Estimated by a model fitted to DFT

According to surrogate r2SCAN+rVV10, Pm-3n Nb3Sn(111) on Pm-3n Nb3Te(100) has a work of interfacial separation of 3.89 J m-2.

At the surrogate r2SCAN+rVV10 level, P4/mmm NbIr(101) on C2/m SrBi2O4(100) (remark: this method failed a lab check: work of separation) shows a work of interfacial separation of 1.45 J m-2.

At the surrogate r2SCAN+rVV10 level, Cr(110) on LaInO3(001) (orthorhombic perovskite structure) (remark: this method failed a lab check: a work of adhesion's change between two substrates) shows a work of separation (WoS) of 2.91 J m-2.

At the surrogate r2SCAN+rVV10 level, SrTl (100) [Pm-3m] covered by Ti3InN (110) [Pm-3m] shows a work of interfacial separation of 2.73 J m-2.